Machine-learning estimates, not calculations

P63/mmc Nb2GaC(0001) on C2/c LaNbO4(110) by estimated r2SCAN+rVV10 (remark: this method failed a lab check: work of separation) => interfacial work of separation 1.43 J m⁻²
I4/mmm TiGa3(001)/Immm V3B4(001) by estimated r2SCAN+rVV10 => interfacial work of separation 4.38 J m⁻²
P-6m2 niobium nitride (10-11)/P-3m1 tin diselenide (0001) by estimated r2SCAN+rVV10 (remark: this method failed a lab check: work of separation) => interfacial work of separation 2.77 J m⁻²
Pnma titanium monosilicide (001)/P41212 tellurium dioxide (110) by estimated r2SCAN+rVV10 (remark: this method failed a lab check: work of separation) => interfacial work of separation 2.35 J m⁻²
Fd-3m silicon(111)/Cmc21 Rb2Se3(110) by estimated r2SCAN+rVV10 => interfacial work of separation 0.81 J m⁻²
Pm-3m VIr3(111) on Fm-3m Ag(100) by estimated r2SCAN+rVV10 => interfacial work of separation 2.95 J m⁻²
Pm-3m NbIr3(100)/P4/nmm calcium hydride iodide (001) by estimated r2SCAN+rVV10 (remark: this method failed a lab check: work of separation) => interfacial work of separation 0.85 J m⁻²
Pm-3m YbIn(111)/Fm-3m nickel(111) by estimated r2SCAN+rVV10 => interfacial work of separation 2.8 J m⁻²